Predictions of a model fitted to DFT for materials that may not exist (not calculations).

CaTm2Se4 in Pnna / ML-r2SCAN / electronic permittivity 6.35
K2LiNpS4 in P2/m, monoclinic / ML-HSE06 / electronic permittivity 4.91
Ba2CrSe4 in P2_1/c, monoclinic / ML-HSE06 / electronic permittivity 6.42
MgScBiO4 in Imma, orthorhombic / ML-HSE06 / electronic permittivity 4.34